Output of a DFT surrogate for real and hypothetical materials (not simulated directly):

Task: estimate the ML-r2SCAN result for the (1 0 1) surface of silver magnesium tin sulfide (Ag2MgSnS4) [I-42m].
Answer: VBM depth below vacuum 5.9 eV

Q: What does ML-r2SCAN give for the (1 0 0) surface of rubidium sodium tungsten sulfide (RbNaWS4) [P21/m]?
A: The VBM depth below vacuum is 5.5 eV.